Please note that all values here are machine-learned estimates of the indicated method's results, not actual calculations or measurements. Some random noise has been added.

The binding energy (separated minus paired, all defects neutral) for the nearest-neighbour pair of a single Ni interstitial and Te substituting for N in GaN, according to ML-HSE06, is about 0.8 eV.
Evaluating the pair binding strength (energy by which the neutral pair lies below its separate neutral constituents) for hafnon, HfSiO4 containing Ta substituting for Si and C at a site normally held by Si as nearest neighbours with ML-HSE06 gives 1.1 eV.
Applied to the B_i defect and the Mo_i defect on neighbouring sites in ZrSiO4 (I41/amd), ML-HSE06 gives the association energy (energy released on pairing, with all species neutral) as 1.99 eV.
For zinc-blende CdTe containing O substituting for Te and the Zr_i defect as nearest neighbours (remark: all defects neutral), the defect-pair binding energy at the ML-HSE06 level of theory is 2.2 eV.
The ML-HSE06 value of the neutral binding energy (referenced to the two isolated neutral defects, positive if pairing is favoured) for the first-neighbour pair formed by the vanadium interstitial and a single Nb interstitial in InP (F-43m) is about 1.8 eV.
ML-HSE06 pair binding energy (neutral charge states, negative if unbound) for the first-neighbour pair formed by P on the Ti sublattice and substitutional S on the O site in anatase TiO2: 0.7 eV.
Checked the ML-HSE06 defect-pair binding energy for Li at a site normally held by Si next to Ti at a site normally held by Si in 4H-SiC (remark: all defects neutral) and got about 0.3 eV.
The entry for a single vanadium interstitial next to Cr on the N sublattice in Si2N2O records the ML-HSE06 binding energy (energy released when two neutral defects form a neutral pair) as 4.96 eV.
For reference, the ML-HSE06 neutral-pair binding energy (positive when the pair is more stable than its separate neutral parts) for interstitial W in the first coordination shell of one Ti atom in place of a host Zr atom in ZrSiO4 (I41/amd) is 2.1 eV.
Next is a single Ti atom replacing Ga next to substitutional Y on the Ga site in zinc-blende GaAs, where ML-HSE06 puts the defect binding energy (pair and separate parts all uncharged, positive means bound) at 0.7 eV.
At the ML-HSE06 level, the neutral-pair binding energy (positive when the pair is more stable than its separate neutral parts) for the nearest-neighbour configuration of an extra Ta atom between lattice sites and the Al-on-Ti substitution in tetragonal SrTiO3 is 3.43 eV.
The ML-HSE06 prediction for the pair binding energy (neutral charge states, negative if unbound) of F on the S sublattice in the first coordination shell of the C_i defect in zinc-blende ZnS is 2.8 eV.
